Estimates for ideal, clean interfaces

Crystal; Method; Remark; Work of separation [J/m²]
P6/mmm YSi2(10-10) on I-4 Zr3Te(101); surrogate r²SCAN+rVV10; -; 2.51
F-43m VFeSb(100) on P-1 Nb2Se9(001); surrogate r²SCAN+rVV10; -; 2.03
P63/mmc Er(0001) on Amm2 BaTiO3(100); surrogate r²SCAN+rVV10; this method failed a lab check: work of separation; 3.02
Fm3̄m LaH₂(111)/Im3̄m Nb(110) stack; surrogate r²SCAN+rVV10; -; 2.07
Fd3̄m LaPt₂(100)/I4/mmm ZrH₂(101) stack; surrogate r²SCAN+rVV10; -; 2.16
Fm3̄m Co₂MnSi(111)/Fm3̄m LiF(100) stack; surrogate r²SCAN+rVV10; this method failed a lab check: work of separation; 0.45
Pm-3m TbZn(111) on Pnnm RuP2(101); surrogate r²SCAN+rVV10; this method failed a lab check: work of separation; 3.28
C2/c CaGa₄O₇(110)/R3m Sb₂TeSe₂(0001) stack; surrogate r²SCAN+rVV10; -; 0.44
R3̄ ZnGeO₃(0001)/P6₃/mmc MgMoN₂(0001) stack; surrogate r²SCAN+rVV10; -; 2.45
B-terminated TaB₂(0001) with a Ru(0001) overlayer; surrogate r²SCAN+rVV10; this method has passed no lab check, and failed one on pairs that react; 4.64
Fm3̄m Au(100)/F4̄3m GaSb(100) stack; surrogate r²SCAN+rVV10; this method failed a lab check: work of separation; 1.62
P3̄m1 Ta₂C(011̄1)/P6₃/mmc Zr(101̄1) stack; surrogate r²SCAN+rVV10; -; 4.48
Pm-3m RuAl(110) on P-3m1 MgAl2C2(0001); surrogate r²SCAN+rVV10; this method failed a lab check: work of separation; 2.64
P6₃/mmc Be(0001)/I4/mcm Mo₂B(101) stack; surrogate r²SCAN+rVV10; -; 4.42
R3̄m Pt₃Te₄(0001)/Fm3̄m ZrO₂(111) stack; surrogate r²SCAN+rVV10; this method failed a lab check: work of separation; 0.35
Fm-3m NaCl(100) on R-3m NaTmS2(10-14); surrogate r²SCAN+rVV10; -; 0.74
YTaO₄(1̄11) with a Re(0001) overlayer; surrogate r²SCAN+rVV10; this method failed a lab check: a work of adhesion's change between two substrates; 1.5
Cmcm Zr₃AlN(001)/Pnma CoB(001) stack; surrogate r²SCAN+rVV10; -; 3.93
P6/mmm ThIr₅(112̄1)/R3̄c Ni₃C(011̄2) stack; surrogate r²SCAN+rVV10; -; 4.6
Cmcm CsCuO(110)/C2/m HgCdO₂(010) stack; surrogate r²SCAN+rVV10; -; 0.48
Pm3̄m YbIn(110)/P4₂/mnm MgH₂(101) stack; surrogate r²SCAN+rVV10; this method failed a lab check: work of separation; 1.04
polar orthorhombic hafnia-structured ZrO₂(100) with a Zn(0001) overlayer; surrogate r²SCAN+rVV10; this method failed a lab check: a work of adhesion's change between two substrates; 0.57
P6/mmm VB2(10-11) on Cmce FeSi2(110); surrogate r²SCAN+rVV10; this method failed a lab check: work of separation; 3.03
Fd3̄m ScNi₂(100)/R3̄c ScBO₃(101̄4) stack; surrogate r²SCAN+rVV10; this method failed a lab check: work of separation; 1.31